# Approximate values from a learned model for possibly hypothetical materials (not calculations)

ML-r2SCAN+rVV10 with HSE06 band edges gives Ru on Be's site in BeAl2Cd3Te4S3 (space group P21/m) (remark: further charges may be stable) a transition level above valence band (0/-1) of 1.5 eV.
ML-r2SCAN gives orthorhombic Pt5Sn (space group #63) a formation energy of -0.2 eV/atom.
ML-r2SCAN predicts that orthorhombic K2BaSrNb2Mo2O12 (space group #63) (remark: without LO-TO splitting) has a highest zone-center phonon frequency of 813 cm-1.
ML-HSE06 predicts that In5FeN4 (space group Pm) has an estimated band gap of 0.0 eV.
ML-HSE06 predicts that monoclinic Ac3CoO6 (space group #14) has an estimated band gap of 3.4 eV.
ML-r2SCAN predicts that hexagonal ThFeCH (space group #194) has a bulk modulus of 136 GPa.
ML-HSE06 predicts that Sc3Tc3O8 (space group I4/mcm) has an estimated band gap of 0.2 eV.
ML-r2SCAN predicts that the (103) surface of Ca2LiN2 (space group I4/mmm) has a surface energy of 0.7 J/m2.
ML-r2SCAN predicts that the tetragonal LaMnNiSi2(101) surface (space group #119) has a work function of 3.2 eV.
ML-r2SCAN+U predicts that triclinic MgPbSeSO8 (space group #2) has a hole mass of 4 m_e.
ML-r2SCAN gives AuNbS2 (space group P63/mmc) an estimated band gap of 0.0 eV.
ML-r2SCAN+rVV10 predicts that Pnma TaVO5(100) grown on Pnma NdScO3(100) (remark: this method failed a lab check) has a work of separation of 1.4 J/m².
ML-r2SCAN predicts that tetragonal Cs3TaP8 (space group #140) has a static dielectric constant of 7.
ML-r2SCAN+D3 predicts that Ga24Ge65Se11 glass (at.%) (remark: a learned potential made the glass) has a formation energy of -0.2 eV/atom.
ML-r2SCAN predicts that the trigonal La3GaO6(10-12) surface (space group #164) has an adsorption energy of H by r2SCAN of 0.3 eV.
ML-r2SCAN+rVV10 gives Ge36Sb22Te19Se23 glass (at.%) (remark: a learned potential made the glass) a Young's modulus of 30 GPa.
ML-r2SCAN with HSE06 band edges gives interstitial O in Ti3SiO8 (space group P3221) (remark: further charges may be stable) a transition level above valence band (0/-1) of 3.0 eV.
ML-r2SCAN+rVV10 predicts that amorphous As45Mg24Se31 (remark: a learned potential made the glass) has a formation energy of -0.5 eV/atom.
ML-r2SCAN+rVV10 with HSE06 band edges gives Fm-3m VN(100) on P-4m2 InGaSb2(112) [zincblende (110)] (remark: this method failed a lab check) an electron barrier of 0.1 eV.
ML-HSE06 predicts that tetragonal Ba2CuRhN2 (space group #139) has an estimated band gap of 0.0 eV.
ML-HSE06 gives a substitutional F impurity at the O site (FO) in triclinic ordered Hf0.5Ti0.5O2 (space group #2) (remark: further charges may be stable) a transition level above valence band (0/-1) of 4.7 eV.
ML-r2SCAN+U predicts that monoclinic Fe17O24 (space group #8) has an estimated band gap of 0.5 eV.
ML-r2SCAN predicts that an AgGa gate electrode on a-ZrO2 (remark: a learned potential made the glass; this method failed a lab check) has an effective work function of 4.0 eV.
ML-r2SCAN gives the (103) surface of MgGa2SnAs4 (space group I-42m) an ionization energy of 5.1 eV.
ML-r2SCAN+D4 predicts that tetragonal Ti4Te3SeBr4 (space group #83) has a bulk modulus of 23 GPa.
ML-r2SCAN with HSE06's shift predicts that B0.64Si0.23Bi0.13O0.69N0.61 glass (remark: a learned potential made the glass; this method failed a lab check) has an estimated Tauc gap of 3.9 eV.
ML-r2SCAN+rVV10 with HSE06 band edges predicts that La vacancy in TlLa5Se8 (space group I-4) (in the growth that favours it most) (remark: further charges may be stable) has a formation energy with Fermi level in mid gap of 0.6 eV.
ML-r2SCAN+rVV10 gives monoclinic BaZrS3 (space group #9) a formation energy of -2.1 eV/atom.
ML-r2SCAN gives Ac3O4Br (space group Cmcm) an estimated band gap of 3.5 eV.
ML-TASK gives orthorhombic Ca2Ga2S5 (space group #36) an estimated band gap of 3.4 eV.
ML-r2SCAN predicts that trigonal Li2ZrF6 has a static dielectric constant of 9.
ML-r2SCAN+rVV10 gives anti-rutile-type Ti2N(110) covered by TiN(001) (remark: this method failed a lab check) a work of separation of 2.6 J/m².